Pmn21 Ag3PS4(100) on P-4m2 HgCdTe2(001) [zincblende (100)] was studied in ML-r2SCAN+rVV10 with HSE06 band edges, where its conduction offset (film less substrate) equals 1.09 eV. P42/mnm GeO2(110) on I-42d CuGaTe2(110) was studied in ML-r2SCAN+rVV10 with HSE06 band edges, where its conduction offset (film less substrate) equals -0.58 eV. Pbca PdS2(001) on F-43m CdTe(110) was studied in ML-r2SCAN+rVV10 with HSE06 band edges, where its conduction offset (film less substrate) equals -0.15 eV. a film of rhombohedral KLaO2 (10-14) on PtS3 (001) (P21/m) was studied in ML-r2SCAN+rVV10 with HSE06 band edges, where its conduction offset (film less substrate) equals 4.05 eV. Within ML-r2SCAN+rVV10 with HSE06 band edges, a film of wurtzite-derived Mg2PN3 (100) on rhombohedral Bi2Se3 (0001) is found to have a conduction offset (film less substrate) of 5.36 eV. Pnma YScO3(110) on Pnma CaSnO3(100) was studied in ML-r2SCAN+rVV10 with HSE06 band edges, where its conduction offset (film less substrate) equals 3.01 eV. a film of L-Mg2NF (101) on tetragonal CuInSe2 (110), fit 2 was studied in ML-r2SCAN+rVV10 with HSE06 band edges, where its conduction offset (film less substrate) equals 2.05 eV. Within ML-r2SCAN+rVV10 with HSE06 band edges, a film of cubic TbNiSb (110) on B1 MgO (100), fit 2 (remark: 4f levels left out) is found to have a conduction offset (film less substrate) of -2.58 eV. Within ML-r2SCAN+rVV10 with HSE06 band edges, a film of cubic MgAl2O4 (111) on cubic CdTe (111)B is found to have a conduction offset (film less substrate) of 3.88 eV. R3m GeTe(11-20) on Fm-3m BaSe(100) was studied in ML-r2SCAN+rVV10 with HSE06 band edges, where its conduction offset (film less substrate) equals -0.68 eV. Within ML-r2SCAN+rVV10 with HSE06 band edges, a film of orthorhombic Ag2O3 (010) on B1 LiF (100) is found to have a conduction offset (film less substrate) of -5.64 eV. a film of cubic SrO (100) on rhombohedral AlF3 (10-11), fit 2 was studied in ML-r2SCAN+rVV10 with HSE06 band edges, where its conduction offset (film less substrate) equals 1.78 eV. Within ML-r2SCAN+rVV10 with HSE06 band edges, a film of tetragonal Cu2CdSiTe4 (110) on cubic NbRuSb (100) is found to have a conduction offset (film less substrate) of 0.23 eV. Within ML-r2SCAN+rVV10 with HSE06 band edges, a film of orthorhombic Si2N2O (110) on tetragonal TlSe (211) is found to have a conduction offset (film less substrate) of 4.16 eV. Within ML-r2SCAN+rVV10 with HSE06 band edges, a film of orthorhombic SrCaGe (001) on orthorhombic CoAsS (010) is found to have a conduction offset (film less substrate) of -0.12 eV. a film of monoclinic ZrO2 (111) on orthorhombic perovskite YScO3 (110) was studied in ML-r2SCAN+rVV10 with HSE06 band edges, where its conduction offset (film less substrate) equals -1.39 eV.